Approximate values from a learned model for known or invented materials (not simulated directly).

ML-HSE06 gives a $\mathrm{Ag_{Sr}}$ center in tetragonal As1 O1 Sb1 Sr4 [I4mm, tetragonal] (remark: further charges may be stable) an acceptor ionization energy (0/-) of 0.11 eV.

ML-HSE06 gives a $\mathrm{Co_{N}}$ center in monoclinic Be2 Ge5 N8 [P2$_{1}$/m, monoclinic] (remark: further charges may be stable) an acceptor ionization energy (0/-) of 2.65 eV.

ML-DD-RSH-CAM predicts that Ge on As's site in Ca3As4 [Fdd2] (remark: further charges may be stable) has an acceptor ionization energy (0/-) of 0.50 eV.

ML-r2SCAN with HSE06 band edges gives a $\mathrm{Ag_{Zn}}$ center in orthorhombic O4 Sn1 Zn2 [Cmmm, orthorhombic] (remark: further charges may be stable) an acceptor ionization energy (0/-) of 1.79 eV.